Estimated by a model fitted to DFT

Q: What does estimated HSE06 give for W on the B site paired with a Be atom at an interstitial site in BN in F-43m (remark: shallow levels aren't counted)?
A: The position of the 0/-1 level above the VBM is 5.05 eV.

Task: estimate the surrogate HSE06 result for Fe substituting for Zn paired with a single Sb atom replacing Zn at nearest-neighbour distance in InGaZnO4 in P2/m (an ordered alloy) (remark: shallow levels aren't counted).
Answer: ε(+3/+2) above the valence band maximum 2.03 eV

Q: What does ML-predicted HSE06 give for the nearest-neighbour configuration of Sr occupying one Si site and interstitial O in α-quartz SiO2 in P3221 (remark: shallow levels aren't counted)?
A: The transition level above valence band (-2/-4) is 5.71 eV.

Task: estimate the ML-predicted HSE06 result for a nearest-neighbor pair of Zn at a Ge site and Al at a Ge site in rutile GeO2 in P42/mnm (remark: shallow levels aren't counted).
Answer: transition level above valence band (-2/-3) 1.83 eV